These calculated values have been blurred a little, so none is exact

At the approximate HSE06 level, the Ge_Zr-Y_Zr pair in monoclinic ZrO2 (space group P21/c) (remark: the host may rearrange around Ge_Zr–Y_Zr(+1)) shows an energy lowering upon pairing, Ge_Zr(+1) + Y_Zr(0) → Ge_Zr–Y_Zr(+1) of 0.37 eV.

At the approximate HSE06 level, substitutional S on the O site next to an extra H atom between lattice sites in zincite (ZnO) shows a Fermi-level-dependent binding energy at the conduction band's bottom of 0.27 eV.

According to approximate HSE06, the first-neighbour pair formed by the O vacancy and Li occupying one Be site in alpha-BeO has a binding energy, neutral complex from neutral partners of 4.72 eV.

According to approximate HSE06, Si on Hf's site next to Si on Hf's site in zircon-type HfSiO4 (remark: some electrons of Si_Hf–Si_Hf(-4) may be the host's own; Si_Hf–Si_Hf(-4) may not be converged) has an equilibrium binding energy at the conduction band's bottom of 0.48 eV.

According to approximate HSE06, a single Hf atom replacing Al paired with Ge on the Al sublattice at nearest-neighbour distance in alpha-Al2O3 (space group R-3c) has a binding energy (positive if they attract) (Ge_Al(+1) + Hf_Al(+1) → Ge_Al–Hf_Al(+2)) of -0.46 eV.

According to approximate HSE06, a complex of substitutional magnesium on the hafnium sublattice and strontium at a hafnium site in HfO2 (space group Pca21) has an energy gain upon Mg_Hf(-2) + Sr_Hf(-2) → Mg_Hf–Sr_Hf(-4) of -0.29 eV.

At the approximate HSE06 level, Y in place of one Al atom beside substitutional Hf on the Al sublattice in wurtzite AlN (space group P63mc) shows a binding energy (positive if they attract) (between neutral defects) of 0.85 eV.

According to approximate HSE06, Zn at a Cu site paired with a Zn_Cu substitution in cuprite Cu2O has a binding energy of the complex formed via Zn_Cu(+1) + Zn_Cu(+1) → Zn_Cu–Zn_Cu(+2) of -0.64 eV.

At the approximate HSE06 level, a nearest-neighbor pair of Ge at an In site and Ge on the In site in bixbyite In2O3 shows a binding energy, neutral complex from neutral partners of -0.51 eV.

According to approximate HSE06, a B atom occupying a Ga site next to a F_i interstitial in wurtzite GaN (remark: B_Ga–F_i can rearrange into a lower defect; F_i can rearrange into a lower defect) has an energy gain upon B_Ga(0) + F_i(0) → B_Ga–F_i(0) of 0.99 eV.

At the approximate HSE06 level, a single Si atom replacing Ge with S at a site normally held by Ge as its nearest neighbour in germanium shows a binding energy at E_F = mid-gap of -0.32 eV.

At the approximate HSE06 level, interstitial H next to interstitial H in bulk 2H-WS2 shows a binding energy (positive if they attract) (H_i(0) + H_i(0) → H_i–H_i(0)) of 2.6 eV.

At the approximate HSE06 level, Be on Ga's site next to Sn on Ga's site in β-Ga2O3 shows a binding energy with the Fermi level at the conduction band's bottom of 0.17 eV.

According to approximate HSE06, the B_Si-H_i complex in orthorhombic Si2N2O has a pair binding energy for a Fermi level at mid-gap of 1.46 eV.

According to approximate HSE06, N on O's site next to Ti on Mg's site in periclase (MgO) has a complex binding energy, N_O(0) + Ti_Mg(+2) → N_O–Ti_Mg(+2) of -0.01 eV.

According to approximate HSE06, a complex of C in place of one Si atom and Mg substituting for Si in 4H-SiC has a binding energy at E_F = the valence band's top of 0.13 eV.